{"compound": "ordered Cs₀.₅K₀.₅I₀.₂₅Br₀.₅Cl₀.₂₅", "space_group": "#2", "method": "ML-r2SCAN + SOC", "valence-band linear Rashba/Dresselhaus spin-splitting coefficient [eV Å]": 0.0000}